Machine-learning estimates, not calculations

## Ta(110)–WSi-terminated W5Si3(110) interface
surrogate r2SCAN+rVV10 results
remark: this method has passed no lab check, and failed one on pairs that react
work of separation: 5.1 J/m²

## Im-3m Mo(110)/P-3m1 PdTe2(0001)
surrogate r2SCAN+rVV10 results
work of separation: 2.6 J/m²

## P4/mmm MnAl(001)/Pm-3m BaSnO3(110)
surrogate r2SCAN+rVV10 results
remark: this method failed a lab check: work of separation
work of separation: 2.5 J/m²

## Fm-3m ZrB12(111)/Fm-3m HoS(100)
surrogate r2SCAN+rVV10 results
work of separation: 2.3 J/m²

## Pm-3m ThRh3(110)/Pm-3m MgAu(110)
surrogate r2SCAN+rVV10 results
work of separation: 3.2 J/m²

## I41/amd YSi2(001)/I41md TaP(103)
surrogate r2SCAN+rVV10 results
work of separation: 1.9 J/m²

## I4/mcm Zr2Si(001)/C2/c BiO2(11-1)
surrogate r2SCAN+rVV10 results
remark: this method failed a lab check: work of separation
work of separation: 6.3 J/m²

## Pm-3m LuPd(110)/I41md NbP(101)
surrogate r2SCAN+rVV10 results
work of separation: 3.1 J/m²

## I4/mcm Mo5Ge3(110)/P-3m1 SnSe2(0001)
surrogate r2SCAN+rVV10 results
remark: this method failed a lab check: work of separation
work of separation: 2.7 J/m²

## Fm-3m ZrN(100)/Fm-3m Ir(111)
surrogate r2SCAN+rVV10 results
work of separation: 3.7 J/m²

## Fd-3m LiZn(111)/Fd-3m LiGa(100)
surrogate r2SCAN+rVV10 results
work of separation: 1.5 J/m²

## Cmcm YGe3(010) on Fm-3m YSb(100)
surrogate r2SCAN+rVV10 results
work of separation: 1.4 J/m²

## Fddd Sc2Te3(001)/Pnma LaYO3(100)
surrogate r2SCAN+rVV10 results
work of separation: 1.4 J/m²

## Au(001)–LaInO3(010) interface
surrogate r2SCAN+rVV10 results
remark: this method failed a lab check: a work of adhesion's change between two substrates
work of separation: 1.6 J/m²

## I41/amd YSi2(103) on I4/mcm TiSb2(101)
surrogate r2SCAN+rVV10 results
work of separation: 1.4 J/m²

## P4/mcc TaTe4(100)/Fm-3m Co2MnGa(110)
surrogate r2SCAN+rVV10 results
work of separation: 1.4 J/m²

## C2/m TiO(201)/Pm-3m CsAu(110)
surrogate r2SCAN+rVV10 results
remark: this method failed a lab check: work of separation
work of separation: 1 J/m²

## I4/mmm TaNi2(110)/Fm-3m Pt(111)
surrogate r2SCAN+rVV10 results
work of separation: 5.1 J/m²

## Y(0001) on CaWO4(112) (scheelite structure)
surrogate r2SCAN+rVV10 results
remark: this method failed a lab check: a work of adhesion's change between two substrates
work of separation: 1.8 J/m²

## C2/c Ta6S(10-1) on P2/c InTaO4(110)
surrogate r2SCAN+rVV10 results
remark: this method failed a lab check: work of separation
work of separation: 2.3 J/m²

## P63/mmc Ti2GaN(0001)/Fd-3m YPt2(111)
surrogate r2SCAN+rVV10 results
work of separation: 4.8 J/m²

## P-43m Cu3TaSe4(100) on Cmc21 Ca3Ti2O7(100)
surrogate r2SCAN+rVV10 results
work of separation: 1 J/m²

## P42/mnm TiO2(110)/Pa-3 ZnSe2(110)
surrogate r2SCAN+rVV10 results
work of separation: 0.8 J/m²

## P63/mmc Pm(0001)/I4/mcm Ir3Si(001)
surrogate r2SCAN+rVV10 results
work of separation: 4.5 J/m²